Surrogate-model predictions

{"compound": "Fm-3m HfO2(111) on R3m MoS2(0001)", "method": "ML-predicted r²SCAN+rVV10", "interface separation energy [J m⁻²]": 0.38}
{"compound": "orthorhombic Rb2P3(001)/trigonal Li2ZrF6(10-10) interface", "method": "ML-predicted r²SCAN+rVV10", "interface separation energy [J m⁻²]": 0.24}
{"compound": "cubic Fe(100)/C49 ZrSi2(010) interface", "method": "ML-predicted r²SCAN+rVV10", "interface separation energy [J m⁻²]": 4.37}
{"compound": "Ce(001)/N-terminated ε-Fe2N-structured Ta2N(0001)", "method": "ML-predicted r²SCAN+rVV10", "remark": "this method has passed no lab check, and failed one on pairs that react", "work of interfacial separation per unit area [J m⁻²]": 3.63}
{"compound": "I4/mcm W5Si3(100) on Pnnm CaBr2(010)", "method": "ML-predicted r²SCAN+rVV10", "remark": "this method failed a lab check: work of separation", "interface separation energy [J m⁻²]": 0.72}
{"compound": "cubic Mo3Ge(100)/tetragonal BaMoO4(001) interface", "method": "ML-predicted r²SCAN+rVV10", "remark": "this method failed a lab check: work of separation", "interface separation energy [J m⁻²]": 1.13}
{"compound": "hexagonal Zr(0001)/cubic LaMg2(100) interface", "method": "ML-predicted r²SCAN+rVV10", "interface separation energy [J m⁻²]": 2.31}
{"compound": "half-Heusler YNiSb(110)/trigonal SnS2(0001) interface", "method": "ML-predicted r²SCAN+rVV10", "interface separation energy [J m⁻²]": 1.34}
{"compound": "cubic HfN(100)/NaCl-type NaI(100) interface", "method": "ML-predicted r²SCAN+rVV10", "remark": "this method failed a lab check: work of separation", "interface separation energy [J m⁻²]": 0.58}
{"compound": "cubic antiperovskite Sr3BiN(110)/kesterite-type Cu2ZnSnS4(100) interface", "method": "ML-predicted r²SCAN+rVV10", "interface separation energy [J m⁻²]": 1.13}
{"compound": "I4/mmm Pr2O2Te(101) on C2/c GdNbO4(010)", "method": "ML-predicted r²SCAN+rVV10", "interface separation energy [J m⁻²]": 0.71}
{"compound": "tetragonal PdHg(101)/tetragonal Ta5Si3(110) interface", "method": "ML-predicted r²SCAN+rVV10", "interface separation energy [J m⁻²]": 3.18}